BaCuScS3 (No. 63), Cu on the Ba site (CuBa) | ML-r2SCAN with HSE06 band edges (remark: further charges may be stable) | ε(-/0) − Ev 0.03 eV